Estimates for ideal, clean interfaces

Formula, Functional, Remark, Work of separation [J/m²]
PtSi(011) (Pnma) deposited on IrGe(011) (Pnma), surrogate r²SCAN+rVV10, -, 3.51
Im-3m W(111) on P63mc BeO(10-10), surrogate r²SCAN+rVV10, this method failed a lab check: work of separation, 1.2
Cmc21 Sr2Nb2O7(010) on P4/nmm PrSF(001), surrogate r²SCAN+rVV10, -, 0.76
YAg(100) (Pm-3m) deposited on PrN(100) (Fm-3m), surrogate r²SCAN+rVV10, this method failed a lab check: work of separation, 2.24
Pm-3m SrTl(111) on Pm-3m ThRh3(100), surrogate r²SCAN+rVV10, -, 2.99
LiZn(100) (Fd-3m) deposited on Nb(100) (Im-3m), surrogate r²SCAN+rVV10, -, 2.42
PtSn(10-10) (P63/mmc) deposited on ScAlN2(110) (Pmc21) [wurtzite (10-10)], surrogate r²SCAN+rVV10, this method failed a lab check: work of separation, 1.45
Fm-3m DyH2(111) on P42/ncm AuI(001), surrogate r²SCAN+rVV10, this method failed a lab check: work of separation, 0.53